# Predictions of a model fitted to DFT for possibly hypothetical materials (not simulated directly)

- P63/mmc Ta4AlC3(0001) on Fm-3m SnF3(100): ML-r2SCAN+rVV10 with HSE06 band edges (remark: this method failed a lab check) n-SBH 1.13 eV
- hexagonal LaSeF(10-10) with a C49 ZrSi2(001) overlayer: ML-r2SCAN+rVV10 with HSE06 band edges (remark: this method failed a lab check) n-SBH 0.52 eV
- Fm-3m TiN(100) on P-3m1 Er2O2Se(0001): ML-r2SCAN+rVV10 with HSE06 band edges (remark: this method failed a lab check; 4f levels left out) n-SBH 0.86 eV
- rhombohedral MgB9N(0001) with a hexagonal Cr2AlC(0001) overlayer: ML-r2SCAN+rVV10 with HSE06 band edges (remark: this method failed a lab check) n-SBH 0.92 eV
- hexagonal GaAs(0001)A with a hexagonal WC(11-20) overlayer: ML-r2SCAN+rVV10 with HSE06 band edges (remark: this method failed a lab check) n-SBH 0.80 eV
- tetragonal BiOCl(001) with a tetragonal WSi2(101) overlayer: ML-r2SCAN+rVV10 with HSE06 band edges (remark: this method failed a lab check) n-SBH 0.06 eV
- rock-salt LiF(100) with a hexagonal YCu5(10-10) overlayer: ML-r2SCAN+rVV10 with HSE06 band edges (remark: this method failed a lab check) n-SBH 4.55 eV
- trigonal Si3N4(10-10) with a tetragonal TiAl3(112) overlayer: ML-r2SCAN+rVV10 with HSE06 band edges (remark: this method failed a lab check) n-SBH 3.76 eV
- Pm-3n W(111) on I4/mmm SnF4(001): ML-r2SCAN+rVV10 with HSE06 band edges (remark: this method failed a lab check) n-SBH 0.06 eV
- tetragonal Ga2Te5(121) with a tetragonal CuAl2(110) overlayer: ML-r2SCAN+rVV10 with HSE06 band edges (remark: this method failed a lab check) n-SBH 0.63 eV
- Im-3m Li(110) on Pnma Zr3N4(101): ML-r2SCAN+rVV10 with HSE06 band edges (remark: this method failed a lab check) n-SBH 0.14 eV
- orthorhombic K2PtS2(011) with a fcc Rh(111) overlayer, lattice match 2: ML-r2SCAN+rVV10 with HSE06 band edges (remark: this method failed a lab check) n-SBH 0.75 eV
- chalcopyrite MgGeP2(110) with a tetragonal Nb3B2(100) overlayer: ML-r2SCAN+rVV10 with HSE06 band edges (remark: this method failed a lab check) n-SBH 0.90 eV
- orthorhombic FeSe2(001) with a cubic ZrRu(110) overlayer: ML-r2SCAN+rVV10 with HSE06 band edges (remark: this method failed a lab check) n-SBH 1.04 eV
- rock-salt MgO(100) with a cubic BaMoO3(111) overlayer, lattice match 2: ML-r2SCAN+rVV10 with HSE06 band edges (remark: this method failed a lab check) n-SBH 2.85 eV
- Cmcm ZrSi2(001) on I-42m Ag2BaGeS4(001), fit 2: ML-r2SCAN+rVV10 with HSE06 band edges (remark: this method failed a lab check) n-SBH 0.78 eV
- rhombohedral RbLaS2(10-14) with a cubic ZrRh3(100) overlayer, lattice match 2: ML-r2SCAN+rVV10 with HSE06 band edges (remark: this method failed a lab check) n-SBH 0.75 eV
- trigonal GeO2(01-11) with a hexagonal NbN(10-10) overlayer, lattice match 2: ML-r2SCAN+rVV10 with HSE06 band edges (remark: this method failed a lab check) n-SBH 1.71 eV
- rhombohedral MgTiO3(0001) with a hexagonal WC(10-10) overlayer: ML-r2SCAN+rVV10 with HSE06 band edges (remark: this method failed a lab check) n-SBH 3.64 eV
- orthorhombic AlGaN2(010) [wurtzite (10-10)] with a monoclinic CuAl(001) overlayer, lattice match 4: ML-r2SCAN+rVV10 with HSE06 band edges (remark: this method failed a lab check) n-SBH 2.00 eV
- Pm-3m Cu3Au(100) on P-43m Cu3TaS4(100), fit 2: ML-r2SCAN+rVV10 with HSE06 band edges (remark: this method failed a lab check) n-SBH 0.88 eV
- cubic InSb(110) with an orthorhombic Cu2GeTe3(010) overlayer: ML-r2SCAN+rVV10 with HSE06 band edges (remark: this method failed a lab check) n-SBH -0.05 eV
- rhombohedral CdCN2(01-12) with a cubic TaC(100) overlayer: ML-r2SCAN+rVV10 with HSE06 band edges (remark: this method failed a lab check) n-SBH 1.48 eV
- P63/mmc Co(10-10) on Pmn21 AgCu2PS4(010): ML-r2SCAN+rVV10 with HSE06 band edges (remark: this method failed a lab check) n-SBH 1.73 eV
- cubic BN(100) with an orthorhombic NiSi(001) overlayer: ML-r2SCAN+rVV10 with HSE06 band edges (remark: this method failed a lab check) n-SBH 3.36 eV
- hexagonal K3Sb(10-11) with a D8m V5Si3(110) overlayer: ML-r2SCAN+rVV10 with HSE06 band edges (remark: this method failed a lab check) n-SBH -0.36 eV
- stannite Ag2ZnSnS4(001) with an orthorhombic HfSi2(010) overlayer: ML-r2SCAN+rVV10 with HSE06 band edges (remark: this method failed a lab check) n-SBH 0.15 eV
- rhombohedral CuAlO2(01-12) with an orthorhombic TiSi(001) overlayer: ML-r2SCAN+rVV10 with HSE06 band edges (remark: this method failed a lab check) n-SBH 1.43 eV
- rhombohedral RbTbSe2(0001) with a tetragonal MoO2(001) overlayer: ML-r2SCAN+rVV10 with HSE06 band edges (remark: this method failed a lab check; 4f levels left out) n-SBH 2.63 eV
- P21/c MoO2(100) on P-31m InSiTe3(0001): ML-r2SCAN+rVV10 with HSE06 band edges (remark: this method failed a lab check) n-SBH 0.04 eV
- InSe(0001) (P63/mmc) with a hexagonal C(0001) overlayer: ML-r2SCAN+rVV10 with HSE06 band edges (remark: this method failed a lab check) n-SBH -0.01 eV
- Pm-3m VTc(110) on Cc BiScO3(010): ML-r2SCAN+rVV10 with HSE06 band edges (remark: this method failed a lab check) n-SBH 0.74 eV